Estimated by a model fitted to DFT

At the ML-estimated r2SCAN+rVV10 level, trigonal Ti$_2$O(01$\bar{1}$1) covered by body-centered cubic Ta(100) shows a work per unit area to separate the interface into two free surfaces of 3.4 J m⁻².

According to ML-estimated r2SCAN+rVV10, P63/mmc Zr3Al3C5(0001) on I-42d ZnSnAs2(101) (remark: this method failed a lab check: work of separation) has a work per unit area to separate the interface into two free surfaces of 1.6 J m⁻².

At the ML-estimated r2SCAN+rVV10 level, hexagonal MoP(0001) covered by cubic LaPd$_3$(111) shows a work per unit area to separate the interface into two free surfaces of 3.1 J m⁻².

At the ML-estimated r2SCAN+rVV10 level, I4/mcm Fe2B(101) on P21/m TaS3(10-1) shows a work per unit area to separate the interface into two free surfaces of 1.4 J m⁻².

At the ML-estimated r2SCAN+rVV10 level, Ce(111)/ZrSiO$_4$(101) (remark: this method failed a lab check: a work of adhesion's change between two substrates) shows a reversible work per unit area to separate the interface into two free surfaces of 2.1 J m⁻².

At the ML-estimated r2SCAN+rVV10 level, tetragonal MgSiAs$_2$(100) covered by B3 AlSb(110) shows a work per unit area to separate the interface into two free surfaces of 1.1 J m⁻².

At the ML-estimated r2SCAN+rVV10 level, Cmcm YGe(111) on P6/mmm YbSi2(11-21) shows a work per unit area to separate the interface into two free surfaces of 2.2 J m⁻².

At the ML-estimated r2SCAN+rVV10 level, tetragonal CuAlSe$_2$(101) covered by hexagonal Ti$_2$AlC(0001) (remark: this method failed a lab check: work of separation) shows a work per unit area to separate the interface into two free surfaces of 2.6 J m⁻².

At the ML-estimated r2SCAN+rVV10 level, Pb(111)/TeO$_2$(101) (remark: this method failed a lab check: a work of adhesion's change between two substrates) shows a reversible work per unit area to separate the interface into two free surfaces of 0.4 J m⁻².

At the ML-estimated r2SCAN+rVV10 level, tetragonal SnO(001) covered by orthorhombic CoB(110) (remark: this method failed a lab check: work of separation) shows a work per unit area to separate the interface into two free surfaces of 1.8 J m⁻².

According to ML-estimated r2SCAN+rVV10, hexagonal Co(10$\bar{1}$0) covered by hexagonal YB$_2$(11$\bar{2}$0) has a work per unit area to separate the interface into two free surfaces of 3.5 J m⁻².

According to ML-estimated r2SCAN+rVV10, I41md NbAs(101) on Pmn21 WTe2(001) has a work per unit area to separate the interface into two free surfaces of 0.8 J m⁻².

According to ML-estimated r2SCAN+rVV10, Bi(0001)/Na$_2$O(111) (remark: this method failed a lab check: a work of adhesion's change between two substrates) has a reversible work per unit area to separate the interface into two free surfaces of 0.3 J m⁻².

According to ML-estimated r2SCAN+rVV10, hexagonal WN(10$\bar{1}$0) covered by hexagonal MoC(11$\bar{2}$0) has a work per unit area to separate the interface into two free surfaces of 3.3 J m⁻².

At the ML-estimated r2SCAN+rVV10 level, orthorhombic PtSi(100) covered by CsCl-type ErMg(111) shows a work per unit area to separate the interface into two free surfaces of 3.6 J m⁻².

According to ML-estimated r2SCAN+rVV10, hexagonal Ta$_3$AlC$_2$(0001) covered by tetragonal TiSb$_2$(112) has a work per unit area to separate the interface into two free surfaces of 3.5 J m⁻².

According to ML-estimated r2SCAN+rVV10, C2/m Nb6C5(110) on F-43m InSb(110) (remark: this method failed a lab check: work of separation) has a work per unit area to separate the interface into two free surfaces of 1.8 J m⁻².

According to ML-estimated r2SCAN+rVV10, monoclinic MoO$_2$(100) covered by hexagonal WN(10$\bar{1}$2) has a work per unit area to separate the interface into two free surfaces of 2.5 J m⁻².

According to ML-estimated r2SCAN+rVV10, Cmcm ScSi(010) on Pm-3m NiAl(111) has a work per unit area to separate the interface into two free surfaces of 3.3 J m⁻².

At the ML-estimated r2SCAN+rVV10 level, P-3m1 Ag2F(10-10) on P21/c MoO2(100) shows a work per unit area to separate the interface into two free surfaces of 1.6 J m⁻².

At the ML-estimated r2SCAN+rVV10 level, Pm-3n V3Ge(111) on Pm-3m MgAg(100) shows a work per unit area to separate the interface into two free surfaces of 2.6 J m⁻².

According to ML-estimated r2SCAN+rVV10, tetragonal PtS(101) covered by tetragonal Ti$_5$Se$_4$(110) (remark: this method failed a lab check: work of separation) has a work per unit area to separate the interface into two free surfaces of 1.5 J m⁻².

According to ML-estimated r2SCAN+rVV10, P-3c1 Mg4Ta2O9(0001) on R-3m Sr3P2O8(0001) has a work per unit area to separate the interface into two free surfaces of 1.7 J m⁻².

According to ML-estimated r2SCAN+rVV10, tetragonal TiAl(101) covered by rhombohedral HgIn(01$\bar{1}$2) has a work per unit area to separate the interface into two free surfaces of 2.1 J m⁻².